Machine-learning estimates for known or invented materials:

We ran ML-r²SCAN on the (001) surface of ScCo2RuB [P4/mmm] and found that its OH adsorption energy using the regularized-restored SCAN (r²SCAN) functional is -1.9 eV.
When the (0001) face of RhCo5Hf6 [#166] is calculated with ML-r²SCAN, the r2SCAN-calculated hydrogen adsorption energy ΔE_H is -0.9 eV.
When the (010) face of Co3V4PtNi5 [#65] is calculated with ML-RPBE, the E_ads(H) from RPBE is -0.5 eV.
When the (10-14) surface of Th2PW [R-3m] is calculated with ML-r²SCAN, the H2O adsorption energy using the regularized-restored SCAN (r²SCAN) functional is -0.8 eV.
When the (10-1) face of InCa2PO6 [#14] is calculated with an ML model of the study of adsorption in HSE06+D4 (starting from r2SCAN's structures), the energy of adsorption of hydrogen from D4-corrected HSE06 is -0.6 eV.
When the (103) surface of CoSb2 [Pnnm] is calculated with ML-RPBE, the E_ads(C) from RPBE is 3.6 eV.
When the (221) surface of AsTl [Pm-3m] is calculated with ML-RPBE, the E_ads of OH (RPBE) is 0.4 eV.
When the (111) face of Zn2CuAu [#123] is calculated with ML-r²SCAN, the r2SCAN-calculated fluorine adsorption energy ΔE_F is -0.7 eV.